Estimated by a model fitted to DFT

We ran ML-predicted r2SCAN on W migration by the interstitial mechanism in HfO2 [P21/c] (monoclinic, charge +1) and found that its migration barrier is 2.97 eV.